Source of all values: a machine-learned model estimating the named method's output, not calculations or measurements. Some random noise has been added.

Evaluating the pair binding energy for the nearest-neighbour pair of substitutional Sb on the B site and substitutional O on the As site in zinc-blende BAs (remark: all defects neutral) with ML-HSE06 gives about 3.0 eV.
Question: For Co occupying one B site adjacent to the B vacancy in zinc-blende BAs, what is the pairing energy (isolated neutral defects minus neutral pair, positive if bound) in ML-HSE06? Answer: about 1.9 eV.
Checked the ML-HSE06 pair binding strength (energy by which the neutral pair lies below its separate neutral constituents) for the Pt_B substitutional defect paired with one Te atom in place of a host As atom at nearest-neighbour distance in BAs (F-43m) and got 0.3 eV.
Method: ML-HSE06; property: association energy (energy released on pairing, with all species neutral); structure: a complex of the S_i defect and Ti at a site normally held by Si at nearest-neighbour separation in 3C-SiC; value: about 1.27 eV.
This section concerns zircon, ZrSiO4 containing one P atom in place of a host O atom and substitutional Mo on the Si site as nearest neighbours, whose pair stabilization energy (energy saved by combining two neutral defects into a neutral complex) in ML-HSE06 is 2.6 eV.
The ML-HSE06 pair binding energy for an empty C lattice site and Sn at a site normally held by Si side by side in 4H-SiC (remark: all defects neutral) is 1.9 eV.
For N at a site normally held by O and interstitial Al in adjacent positions in the anatase TiO2 lattice (remark: all defects neutral), ML-HSE06 gives the pairwise binding energy as 3.0 eV.
Property: binding energy (drop in energy from two distant neutral defects to one neutral pair); system: interstitial Mo directly beside an interstitial H atom in CdTe (F-43m); ML-HSE06 value: 2.0 eV.
The value we adopt for the ML-HSE06 pair dissociation energy (energy needed to split the neutral pair into isolated neutral defects) of In occupying one Hf site adjacent to the Sc interstitial in HfSiO4 is 6.90 eV.
According to ML-HSE06, the pair stabilization energy (energy saved by combining two neutral defects into a neutral complex) for Si on the Te sublattice adjacent to one Sc atom in an interstitial position in ZnTe (F-43m) equals 2.6 eV.
With ML-HSE06, the binding energy (separated minus paired, all defects neutral) for a complex of a single Mo vacancy and the Si-on-Mo substitution at nearest-neighbour separation in monolayer MoTe2 is 0.40 eV.
For the 1NN complex of one Bi atom in place of a host Ga atom with As substituting for O in InGaZnO4, the defect-pair binding energy (all species neutral, positive for attraction) at the ML-HSE06 level of theory is 1.5 eV.
Checked the ML-HSE06 complex binding energy (sum of the two neutral formation energies minus that of the neutral pair) for a pair of adjacent defects in Hf0.5Zr0.5O2 in hafnia's polar orthorhombic form, with Hf and Zr in alternate (001) planes comprising substitutional Mn on the Hf site and the Ag_Zr substitutional defect and got 1.0 eV.
Q: What is the ML-HSE06 pair binding strength (energy by which the neutral pair lies below its separate neutral constituents) for a defect pair in ZnSe (F-43m) with the Zr interstitial next to Au on the Zn sublattice? A: about 3.5 eV.
